the TaRu/O-terminated diamond(001) contact was studied in ML-r2SCAN with HSE06 band edges (remark: this method failed a lab check), where its φ_Bn equals 3.12 eV.
the Ni2In3/diamond(001) contact was studied in ML-r2SCAN with HSE06 band edges (remark: this method failed a lab check), where its φ_Bn equals 4.44 eV.
the CaAu5/In2AsP(110) contact was studied in ML-r2SCAN with HSE06 band edges (remark: this method failed a lab check), where its φ_Bn equals -0.10 eV.
Within ML-r2SCAN with HSE06 band edges, the tantalum diboride/aluminum nitride (000-1) contact (remark: this method failed a lab check) is found to have a φ_Bn of 2.46 eV.
the LaIr2/zinc selenide (001) contact was studied in ML-r2SCAN with HSE06 band edges (remark: this method failed a lab check), where its φ_Bn equals 0.64 eV.
Within ML-r2SCAN with HSE06 band edges, the TaPd3/germanium(110) contact (remark: this method failed a lab check) is found to have a φ_Bn of 0.55 eV.
Within ML-r2SCAN with HSE06 band edges, the NbCrN/gallium nitride (0001) contact (remark: this method failed a lab check) is found to have a φ_Bn of 0.71 eV.
Within ML-r2SCAN with HSE06 band edges, the ScCo2/germanium(111) contact (remark: this method failed a lab check) is found to have a φ_Bn of 0.38 eV.
Within ML-r2SCAN with HSE06 band edges, the LaRh2/c-BN(110) contact (remark: this method failed a lab check) is found to have a φ_Bn of 2.22 eV.
Within ML-r2SCAN with HSE06 band edges, the VZn3/aluminum antimonide (001) contact (remark: this method failed a lab check) is found to have a φ_Bn of 1.11 eV.
Within ML-r2SCAN with HSE06 band edges, the diyttrium carbide/zinc sulfide (001) contact (remark: this method failed a lab check) is found to have a φ_Bn of 0.69 eV.
Within ML-r2SCAN with HSE06 band edges, the NbCrN/germanium(001) contact (remark: this method failed a lab check) is found to have a φ_Bn of 0.54 eV.
Within ML-r2SCAN with HSE06 band edges, PdSn on 4H-SiC(000-1) (remark: this method failed a lab check) is found to have a φ_Bn of 1.40 eV.
Within ML-r2SCAN with HSE06 band edges, the copper disulfide/diamond(001) contact (remark: this method failed a lab check) is found to have a φ_Bn of 3.81 eV.
the titanium aluminum carbide 312/3C-SiC(110) contact was studied in ML-r2SCAN with HSE06 band edges (remark: this method failed a lab check), where its φ_Bn equals 0.48 eV.
the vanadium tetraphosphide/SiGe(110) contact was studied in ML-r2SCAN with HSE06 band edges (remark: this method failed a lab check), where its φ_Bn equals 0.55 eV.
Within ML-r2SCAN with HSE06 band edges, Ta2Co on Si(001) (remark: this method failed a lab check) is found to have a φ_Bn of 0.50 eV.
Within ML-r2SCAN with HSE06 band edges, the zirconium monohydride/6H-SiC(0001) contact (remark: this method failed a lab check) is found to have a φ_Bn of 0.72 eV.
the LaPd5/silicon(001) contact was studied in ML-r2SCAN with HSE06 band edges (remark: this method failed a lab check), where its φ_Bn equals 0.56 eV.
the Ti2Ga3/H-terminated diamond(111) contact was studied in ML-r2SCAN with HSE06 band edges (remark: this method failed a lab check), where its φ_Bn equals 4.85 eV.
Within ML-r2SCAN with HSE06 band edges, the iridium oxide/silicon(001) contact, with segregated Er (remark: this method failed a lab check; 4f levels left out) is found to have a φ_Bn of 0.46 eV.
Within ML-r2SCAN with HSE06 band edges, Zr3In on Si(110) (remark: this method failed a lab check) is found to have a φ_Bn of 0.30 eV.
the LaCu2/aluminum nitride (000-1) contact was studied in ML-r2SCAN with HSE06 band edges (remark: this method failed a lab check), where its φ_Bn equals 2.81 eV.
Within ML-r2SCAN with HSE06 band edges, the Ta5Sb4/cadmium selenide (0001) contact (remark: this method failed a lab check) is found to have a φ_Bn of -0.16 eV.